Surrogate-model predictions

With surrogate HSE06, we obtain for C at a site normally held by Si in the first coordination shell of a single Zr atom replacing Hf in HfSiO4 in I41/amd a binding energy for all-neutral constituents of 0.13 eV.
With surrogate HSE06, we obtain for a complex of substitutional Na on the Hf site and a single Na atom replacing Hf at nearest-neighbour separation in ferroelectric orthorhombic HfO2 a binding energy (positive if they attract) (Na_Hf(-1) + Na_Hf(0) → Na_Hf–Na_Hf(-1)) of 1.23 eV.
Calculations on the Na_Mg substitutional defect paired with Be occupying one Mg site at nearest-neighbour distance in rock-salt MgO with estimated HSE06 yield a fixed-charge binding energy (q = +1) of 0.68 eV.
With ML-estimated HSE06, we obtain for Ga on O's site next to interstitial Li in wurtzite BeO a binding energy (attraction positive) for Ga_O(-3) + Li_i(+1) → Ga_O–Li_i(-2) of 3.23 eV.